Properties predicted by machine learning for real and hypothetical materials (not simulated directly):

TiB2(10-11) [P6/mmm]/BaSb2O6(11-20) [P-31m] junction by ML-r2SCAN+rVV10 (remark: this method failed a lab check) -> work of interfacial separation 2.8 J/m2
MnPd(110) [P4/mmm]/ScGe(010) [Cmcm] junction by ML-r2SCAN+rVV10 (remark: this method failed a lab check) -> work of interfacial separation 2.5 J/m2
W(110) [Im-3m]/SrZnO2(001) [Pnma] junction by ML-r2SCAN+rVV10 (remark: this method failed a lab check) -> work of interfacial separation 2.4 J/m2
PbSe(110) [Fm-3m]/Ag2MoO4(110) [Fd-3m] junction by ML-r2SCAN+rVV10 (remark: this method failed a lab check) -> work of interfacial separation 0.9 J/m2
ScAs(100) [Fm-3m]/NiSi(001) [Pnma] junction by ML-r2SCAN+rVV10 (remark: this method failed a lab check) -> work of interfacial separation 1.6 J/m2
Ta3AlC2(0001) [P6_3/mmc]/SrSb2O6(10-11) [P-31m] junction by ML-r2SCAN+rVV10 (remark: this method failed a lab check) -> work of interfacial separation 4.0 J/m2
SrSe(100) [Fm-3m]/TiC(100) [Fm-3m] junction by ML-r2SCAN+rVV10 (remark: this method failed a lab check) -> work of interfacial separation 0.6 J/m2
Fd-3m ZrMo2(111) on P3221 SiO2(10-10) by ML-r2SCAN+rVV10 (remark: this method failed a lab check) -> work of interfacial separation 3.8 J/m2
MgTi2O5(110) [Cmcm]/Au(100) [Fm-3m] junction, coincidence cell 3 by ML-r2SCAN+rVV10 (remark: this method failed a lab check) -> work of interfacial separation 0.8 J/m2
LiF(100) [Fm-3m]/MnPd(110) [P4/mmm] junction by ML-r2SCAN+rVV10 (remark: this method failed a lab check) -> work of interfacial separation 0.6 J/m2
Mo3Te4(10-11) [R-3]/As2S3(010) [P2_1/c] junction by ML-r2SCAN+rVV10 (remark: this method failed a lab check) -> work of interfacial separation 0.3 J/m2
Pm-3m Ba3SnO(100) on P-3m1 Ac2O3(0001) by ML-r2SCAN+rVV10 (remark: this method failed a lab check) -> work of interfacial separation 0.8 J/m2
MoTe2(0001) [P6_3/mmc]/Sc2O2S(0001) [P6_3/mmc] junction, coincidence cell 2 by ML-r2SCAN+rVV10 (remark: this method failed a lab check) -> work of interfacial separation 0.3 J/m2
MgTe(10-10) [P6_3mc]/CeO2(110) [Fm-3m] junction by ML-r2SCAN+rVV10 (remark: this method failed a lab check) -> work of interfacial separation 1.1 J/m2
P-3m1 SrMg2As2(0001) on Pm-3m AuZn(111) by ML-r2SCAN+rVV10 (remark: this method failed a lab check) -> work of interfacial separation 1.6 J/m2
PtSi(100) [Pnma]/ZnGa2O4(100) [Fd-3m] junction by ML-r2SCAN+rVV10 (remark: this method failed a lab check) -> work of interfacial separation 2.6 J/m2
SrTe(100) [Fm-3m]/BiGaO3(001) [Pcca] junction by ML-r2SCAN+rVV10 (remark: this method failed a lab check) -> work of interfacial separation 0.7 J/m2
LaSe(100) [Fm-3m]/Ba4Sb2O(001) [I4/mmm] junction by ML-r2SCAN+rVV10 (remark: this method failed a lab check) -> work of interfacial separation 0.7 J/m2
Fm-3m TaC(100) on C2/c Nb2O5(001) by ML-r2SCAN+rVV10 (remark: this method failed a lab check) -> work of interfacial separation 1.2 J/m2
InSb(110) [F-43m]/InAs(110) [F-43m] junction by ML-r2SCAN+rVV10 (remark: this method failed a lab check) -> work of interfacial separation 1.1 J/m2
WSi2(001) [I4/mmm]/CaZn2P2(0001) [P-3m1] junction by ML-r2SCAN+rVV10 (remark: this method failed a lab check) -> work of interfacial separation 1.5 J/m2
Fm-3m Ca(100) on Pm-3m BaSnO3(100) by ML-r2SCAN+rVV10 (remark: this method failed a lab check) -> work of interfacial separation 3.6 J/m2
TiW(100) [Fd-3m] [bcc (100)]/SnF4(001) [I4/mmm] junction by ML-r2SCAN+rVV10 (remark: this method failed a lab check) -> work of interfacial separation 2.9 J/m2
P42/nmc HgI2(001) on R-3c Ga2O3(0001) by ML-r2SCAN+rVV10 (remark: this method failed a lab check) -> work of interfacial separation 0.4 J/m2